Surrogate-model predictions

| formula | functional | work of separation [J/m²] |
|---|---|---|
| tetragonal dimolybdenum boride (211)/rhombohedral trinickel diselenide (10$\bar{1}$1) interface | ML-estimated r2SCAN+rVV10 | 2.96 |